Surrogate-model predictions

Within ML-HSE06, substitutional Sr on the C sublattice diffusing with a C vacancy carrying total charge -4 in SiC (4H) is found to have a migration barrier of 4.32 eV.